ML-HSE06 + SOC predicts that the junction between AlAs0.5625P0.4375 and Si0.34375Ge0.65625, pseudomorphic on Ge(110) (remark: this method failed a lab check) has a conduction band lineup (second layer measured from the first layer) of 0.06 eV.